Pd7SnSe2 (No. 139) by ML-r2SCAN+rVV10, from the Fermi surface → mean plasma frequency 3.70 eV
Ta2Se contact to single-layer h-BN by ML-r2SCAN+rVV10 with HSE06 band edges (remark: this method failed a lab check) → electron barrier 2.65 eV
LaRu2(111) (Fd-3m)/CaZn2P2(0001) (P-3m1) interface by ML-r2SCAN+rVV10 (remark: this method failed a lab check) → work of separation 2.10 J/m²
Ca6In4BP9 (No. 2), substitutional C impurity at the P site by ML-r2SCAN with HSE06 band edges (remark: further charges may be stable) → transition level above valence band (0/-1) 0.10 eV